Surrogate-model predictions

ML-r2SCAN run on corundum Al2O3 [R-3c], Ni_i migration, triply positive finished: migration barrier = 3.41 eV
estimated r2SCAN run on rutile GeO2 [P42/mnm], S_i migration, doubly negative finished: migration barrier = 0.57 eV
estimated r2SCAN run on zinc-blende GaP [F-43m], Pt_i migration, doubly positive finished: migration barrier = 1.11 eV
estimated HSE06 run on zinc-blende ZnTe [F-43m], Al_i migration, triply positive finished: migration barrier = 1.08 eV
ML-estimated r2SCAN run on orthorhombic Si2N2O [Cmc21], Mo_i migration, net charge 0 finished: migration barrier = 0.82 eV
ML-estimated r2SCAN run on zinc-blende GaSb [F-43m], interstitial vanadium diffusion, triply positive finished: migration barrier = 1.28 eV
estimated r2SCAN run on zinc-blende BAs [F-43m], interstitial vanadium diffusion, singly negative finished: migration barrier = 2.33 eV
surrogate r2SCAN run on anatase TiO2 [I41/amd], vacancy-assisted diffusion of substitutional Be on Ti sites, net charge -6 finished: migration barrier = 1.89 eV
surrogate r2SCAN run on rhombohedral LiTaO3 [R3c], Sn_i migration, net charge +4 finished: migration barrier = 3.07 eV
ML-HSE06 run on 3C-SiC [F-43m], Ti_i migration, singly positive finished: migration barrier = 2.38 eV
ML-predicted r2SCAN run on bcc Ta [Im-3m], vacancy-assisted diffusion of substitutional Ga on Ta sites finished: migration barrier = 0.92 eV
ML-r2SCAN run on rhombohedral YOF [R-3m], vacancy-assisted diffusion of substitutional Hf on Y sites, doubly negative finished: migration barrier = 3.34 eV
ML-estimated r2SCAN run on diamond-cubic C [Fd-3m], S_i migration, doubly positive finished: migration barrier = 2.25 eV
ML-estimated r2SCAN run on β-Si3N4 [P63/m], Ga_i migration, net charge 0 finished: migration barrier = 0.29 eV
ML-estimated r2SCAN run on fluorite-type CoSi2 [Fm-3m], vacancy-assisted diffusion of substitutional Li on Si sites finished: migration barrier = 1.64 eV
ML-estimated r2SCAN run on AlAs [F-43m], N migration by the vacancy mechanism, zinc-blende, on As's site, paired with a vacancy of As, charge -1 finished: migration barrier = 2.57 eV
ML-r2SCAN run on ordered crystalline InGaZnO4 [P2/m], Ti_i migration, triply positive finished: migration barrier = 1.41 eV
surrogate r2SCAN run on zinc-blende CdTe [F-43m], vacancy-assisted diffusion of substitutional Mo on Cd sites, net charge 0 finished: migration barrier = 1.51 eV
surrogate r2SCAN run on wurtzite GaN [P63mc], Zr_i migration, net charge +4 finished: migration barrier = 1.71 eV
surrogate HSE06 run on tetragonal SrTiO3 [I4/mcm], vacancy-assisted diffusion of substitutional P on O sites, singly positive finished: migration barrier = 1.3 eV
ML-estimated r2SCAN run on rutile SnO2 [P42/mnm], vacancy-assisted diffusion of substitutional As on O sites, singly positive finished: migration barrier = 2.47 eV
ML-estimated HSE06 run on diamond-cubic Ge [Fd-3m], Ta_i migration, singly positive finished: migration barrier = 1.59 eV
ML-r2SCAN run on ordered zinc-blende Si0.5Ge0.5 [F-43m], Ni_i migration, net charge 0 finished: migration barrier = 0.57 eV
ML-estimated r2SCAN run on diamond-cubic Si [Fd-3m], vacancy-assisted diffusion of substitutional W on Si sites, net charge 0 finished: migration barrier = 2.25 eV
ML-estimated r2SCAN run on ZnS [F-43m], Co migration by the interstitial mechanism, zinc-blende, charge -1 finished: migration barrier = 0.77 eV
ML-HSE06 run on zinc-blende ZnSe [F-43m], vacancy-assisted diffusion of substitutional Sr on Zn sites, doubly negative finished: migration barrier = 1.76 eV
ML-estimated r2SCAN run on fluorite-type CaF2 [Fm-3m], N_i migration, triply positive finished: migration barrier = 0.92 eV
surrogate HSE06 run on orthorhombic YF3 [Pnma], Ge_i migration, net charge 0 finished: migration barrier = 0.69 eV
ML-r2SCAN run on orthorhombic NiSi [Pnma], vacancy-assisted diffusion of substitutional Pt on Si sites finished: migration barrier = 1.99 eV
ML-estimated r2SCAN run on polar orthorhombic HfO2 [Pca21], vacancy-assisted diffusion of substitutional I on O sites, triply positive finished: migration barrier = 2.13 eV
estimated r2SCAN run on Sc2O3 [Ia-3], Ge migration by the interstitial mechanism, bixbyite, charge 0 finished: migration barrier = 1.06 eV
ML-estimated r2SCAN run on bixbyite Y2O3 [Ia-3], interstitial vanadium diffusion, net charge 0 finished: migration barrier = 1.77 eV